Machine-learning estimates for known or invented materials (not calculations)

Q: What does ML-r2SCAN+rVV10 give for amorphous Ta55Nb34La11 oxide (remark: a learned potential made the glass)?
A: The E_form is -3.05 eV per atom.

Q: What does ML-r2SCAN with HSE06 band edges give for a Sr substitutional on La (Sr_La) in trigonal La2O2Se (lanthanum oxyselenide) (space group P-3m1, no. 164) (at the defect's most favorable μ limit) (remark: further charges may be stable)?
A: The formation energy (EF = Eg/2) is -0.24 eV.

Q: What does ML-r2SCAN+rVV10 give for a-Zr27.4Pb5.3Si2.5O64.9 (remark: a learned potential made the glass)?
A: The modulus of elasticity is 108 GPa.

Q: What does an ML model of the study of a defect (r2SCAN, against HSE06's band edges) give for interstitial Br in La3YO6 (space group R-3) (remark: further charges may be stable)?
A: The defect formation energy at mid-gap under the most favorable growth conditions is 2.79 eV.

Task: estimate the ML-r2SCAN+rVV10 result for the (10-10) surface plane of trigonal Mg4TeSe3 (space group P3m1, no. 156).
Answer: surface energy 0.53 J m⁻²

Task: estimate the ML-RPBE result for the (010) surface plane of orthorhombic TlCu8Se14S2 (space group Pmm2, no. 25).
Answer: hydrogen adsorption energy calculated with the RPBE functional 0.02 eV

Task: estimate the ML-r2SCAN+U+rVV10 result for tetragonal MgMnFeO4 (space group P4_122, no. 91) (remark: without LO-TO splitting).
Answer: ω_max(Γ) 688 cm-1

Task: estimate the ML-r2SCAN+rVV10 result for CuPd(110) deposited on δ-MoN-structured MoN(10−11) (remark: this method failed a lab check).
Answer: work of separation 3.16 J m⁻²

Task: estimate the ML-r2SCAN+U result for rhombohedral LiYO2 (space group R-3m, no. 166).
Answer: optical dielectric constant 3.48

Task: estimate the ML-r2SCAN result for monoclinic La8TmMg2AgGe5 (space group C2/m, no. 12).
Answer: formation energy from the elements -0.66 eV per atom

Task: estimate the ML-r2SCAN+rVV10 with HSE06 band edges result for cubic BaO(100) covered by tetragonal MoO2(001) (remark: this method failed a lab check).
Answer: Schottky barrier height for electrons 0.57 eV

Task: estimate the ML-r2SCAN with HSE06 band edges result for V vacancy in Ba2VN3 (space group Cmce) (remark: further charges may be stable).
Answer: (+/0) level relative to the valence band maximum 1.71 eV

Q: What does ML-r2SCAN+rVV10 give for trigonal SbSeF (space group P3_121, no. 152) (300 K)?
A: The isotopically pure κph is 1.17 W m-1 K-1.

Q: What does ML-r2SCAN give for Nb8AgC4Cl (space group P3m1)?
A: The free-carrier plasma frequency is 2.77 eV.

Task: estimate the ML-r2SCAN+rVV10 result for hexagonal SrCuB (space group P6_3/mmc, no. 194).
Answer: bulk modulus K 63 GPa

Task: estimate the ML-r2SCAN+rVV10 with HSE06 band edges result for Cu(001) deposited on rhombohedral trifluoride-structured AlF3(10−10).
Answer: Schottky barrier height for electrons 2.31 eV